Estimates, from a fitted model

# ML-estimated formation enthalpy [eV/atom]; ML-estimated thermal conductivity [W/(cm K)]; ML-estimated highest Raman-active frequency [wavenumbers]; ML-estimated average atomic volume [Å³]; ML-estimated incompressibility [GPa]
In2Bi6Sb2Te15: -0.22 0.0056 152 32.6 39
K4Sb5O6F13: -2.36 0.0145 773 15.63 34
indium fluoride InF2: -2.43 0.0258 459 16.03 38
SeCF3: -1.29 0.0167 1381 16.36 9
Sr2Be3H10: -0.35 0.0469 1799 10.22 42
InIO: -1.29 0.0281 573 24.8 33
scandium molybdenum nitride ScMoN3: -0.96 0.099 902 12.47 130
AlMn6Sn6 intermetallic: -0.08 0.074 284 17.70 76